## Zn<sub>2</sub>OS(101) (I-42d, No. 122), from the bulk band edges
ML-DFT-r2SCAN results
ionization potential (IP): 6.35 eV

## Na<sub>4</sub>Pu<sub>3</sub>AsS<sub>8</sub>(110) (P2/m, No. 10), from the bulk band edges
ML-DFT-r2SCAN results
ionization potential (IP): 4.56 eV

## Ba<sub>2</sub>(O<sub>2</sub>)F<sub>2</sub>(001) (C2/m, No. 12), from the bulk band edges
ML-DFT-HSE06 results
ionization potential (IP): 5.43 eV

## CaAuF<sub>5</sub>(10-1) (P-1, No. 2), from the bulk band edges
ML-DFT-HSE06 results
ionization potential (IP): 9.75 eV

## GaV3O9 (P21/c), (010) surface, from the bulk band edges
ML-DFT-r2SCAN results
ionization potential (IP): 9.27 eV

## HfSnO<sub>3</sub>(201) (Pnma, No. 62), from the bulk band edges
ML-DFT-HSE06 results
ionization potential (IP): 5.52 eV

## SrAgScSe3 (P21/m), (001) surface, from the bulk band edges
ML-r2SCAN+rVV10 results
ionization potential (IP): 5.06 eV

## Ta2MnF8 (C2/m), (111) surface, from the bulk band edges
ML-DFT-HSE06 results
ionization potential (IP): 5.10 eV